Machine-learning estimates, not calculations

We ran ML-r2SCAN+rVV10 on a film of TaIr$_3$(111) on SrPd$_5$(0001) and found that its work of interfacial separation is 4.5 J m-2.
When the Pb(111)–wolframite-type MgWO$_4$(−111) interface is calculated with ML-r2SCAN+rVV10 (remark: this method failed a lab check: a work of adhesion's change between two substrates), the work of separation (WoS) is 0.4 J m-2.
When P-3m1 Ta2C(01-11) on Pnma LaGaO3(110) is calculated with ML-r2SCAN+rVV10 (remark: this method failed a lab check: work of separation), the work of interfacial separation is 2 J m-2.
When R-3c NdAlO3(01-12) on P21/c TaON(100) is calculated with ML-r2SCAN+rVV10, the work of interfacial separation is 2.3 J m-2.
When a film of WN(10-12) on TmAu(100) is calculated with ML-r2SCAN+rVV10, the work of interfacial separation is 3.7 J m-2.
We ran ML-r2SCAN+rVV10 on Al(001) on YVO4(100) (zircon structure) (remark: this method failed a lab check: a work of adhesion's change between two substrates) and found that its work of separation (WoS) is 0.8 J m-2.
We ran ML-r2SCAN+rVV10 on a film of HoTl(100) on cubic C(111) (remark: this method failed a lab check: work of separation) and found that its work of interfacial separation is 4.4 J m-2.
We ran ML-r2SCAN+rVV10 on R-3m CuGaO2(01-12) on P4mm BaTiO3(100) and found that its work of interfacial separation is 0.9 J m-2.